A fitted model's guesses:

Q: What does ML-r2SCAN give for Ru$_4$Ta$_3$Ti (space group No. 47)?
A: The plasma frequency ω$_p$ is 4.8 eV.

Task: estimate the ML-r2SCAN result for TbPt2Be2 (space group R3m).
Answer: plasma frequency ω$_p$ 4.8 eV

Task: estimate the ML-r2SCAN result for FeRu$_5$Zn$_4$ (space group No. 123).
Answer: plasma frequency ω$_p$ 4.7 eV

Q: What does ML-r2SCAN give for Cu$_{47}$La$_{14}$Nb$_6$Pd (space group No. 148)?
A: The plasma frequency ω$_p$ is 1.9 eV.

Q: What does ML-r2SCAN, from the Fermi surface give for HfN$_8$Ta$_4$Ti$_3$ (space group No. 5)?
A: The mean intraband plasma frequency is 5.7 eV.

Task: estimate the ML-r2SCAN result for Mg2Fe14Co51Au6 (space group C2221).
Answer: plasma frequency ω$_p$ 4.5 eV

Q: What does ML-r2SCAN give for FeRh2Al8 (space group Immm)?
A: The plasma frequency ω$_p$ is 3.1 eV.

Q: What does ML-r2SCAN give for CoV$_3$Zr$_2$ (space group No. 166)?
A: The plasma frequency ω$_p$ is 3.1 eV.

Task: estimate the ML-r2SCAN result for Fe$_4$IrMo (space group No. 10).
Answer: plasma frequency ω$_p$ 3.9 eV

Task: estimate the ML-r2SCAN result for Co$_3$Fe$_3$Mn$_2$ (space group No. 47).
Answer: plasma frequency ω$_p$ 4.7 eV

Task: estimate the ML-r2SCAN result for Ca$_2$Ga$_3$SiSr$_4$ (space group No. 115).
Answer: plasma frequency ω$_p$ 2.5 eV

Task: estimate the ML-r2SCAN result for Ca9Mg6PdPt3Rh (space group I4/mmm).
Answer: plasma frequency ω$_p$ 3.4 eV

Q: What does ML-r2SCAN give for W5Co6Si (space group R-3m)?
A: The plasma frequency ω$_p$ is 2.5 eV.

Q: What does ML-r2SCAN give for SnTl$_4$ (space group No. 166)?
A: The plasma frequency ω$_p$ is 7.2 eV.

Task: estimate the ML-r2SCAN result for FeMgPdPt (space group No. 119).
Answer: plasma frequency ω$_p$ 5.6 eV

Task: estimate the ML-r2SCAN, from the Fermi surface result for AcB$_6$Co$_2$Ge$_2$Tb$_3$ (space group No. 5).
Answer: mean intraband plasma frequency 1.7 eV